BaMg$_2$Te$_3$S$_3$O$_{18}$ (space group Imm2) / ML-r2SCAN and r2SCAN+rVV10 / largest ω$_{LO}$ among the polar modes: 1253 1/cm